Please note that all values here are machine-learned estimates of the indicated method's results, not actual calculations or measurements. Some random noise has been added.

In surrogate r2SCAN, the energy of segregation (dopant at the optimal interface site minus dopant in the semiconductor) associated with an extra Co atom between lattice sites at the junction of La and SiGe(001) (remark: an idealized interface) is -1.94 eV.
Evaluating the interfacial work of separation for the Cr(110)/baddeleyite-type HfO2(-111) boundary decorated with S at a dose of 5.7e14 cm^-2 (remark: not checked against measurements) with surrogate r2SCAN gives about 0.4 J/m2.
For Pt(001) in contact with Sr-ended SrHfO3(101) (orthorhombic perovskite structure) across an interface containing B at 0.44 monolayer coverage (remark: this method failed a lab check: a work of adhesion's change between two substrates), the work of separation (relaxed, with the impurity staying on whichever surface gives the lower energy) at the surrogate r2SCAN+rVV10 level of theory is 2.7 J/m2.
In the surrogate r2SCAN+rVV10 description of baddeleyite-type ZrO2(-111) coated with Cu(111), with B at 7.9 atoms per nm² at the boundary (remark: this method failed a lab check: a work of adhesion's change between two substrates), the relaxed interfacial work of separation is about 1.42 J/m2.
The entry for a pair of adjacent defects in SiGe, ordered as zinc blende (the real alloy is random) comprising B substituting for Ge and the Au-on-Ge substitution records the surrogate HSE06 binding energy (drop in energy from two distant neutral defects to one neutral pair) as about 0.4 eV.
Our surrogate r2SCAN+rVV10 estimate of the relaxed interfacial work of separation for an interface holding a sheet density of 6.6e14 H atoms per cm² between Co(0001) and TiO2-ended SrTiO3(001) (cubic perovskite structure) (remark: this method failed a lab check: a work of adhesion's change between two substrates) is about 1.0 J/m².
The surrogate r2SCAN value of the segregation energy (energy change on moving the dopant from inside the semiconductor to its most stable interface site) for Ge at a site normally held by Si at the LaIr2/Si(110) interface (remark: an idealized interface) is 0.1 eV.
For SiGe containing the Re-on-Ge substitution and the Ni_i defect as nearest neighbours, the pair dissociation energy (energy needed to split the neutral pair into isolated neutral defects) at the surrogate HSE06 level of theory is 1.5 eV.
The surrogate r2SCAN+rVV10 value of the work of separation after relaxation for TiN(001) on CoSi(001) (FeSi structure) with O at 1/4 monolayer coverage between them (remark: this method has passed no lab check, and failed one on pairs that react) is 1.8 J/m².
Turning to an interface between amorphous La0.6Al0.4O1.5 and Ge(001) containing the N-on-Ge substitution (remark: an idealized interface; a learned potential made the glass), the surrogate r2SCAN segregation energy (minimum dopant energy over interface sites minus its energy within the semiconductor) amounts to -1.3 eV.
Based on surrogate HSE06, the pairing energy (isolated neutral defects minus neutral pair, positive if bound) for the first-neighbour pair formed by an extra Sc atom between lattice sites and substitutional Co on the Sn site in litharge-type SnO is estimated at 1.5 eV.
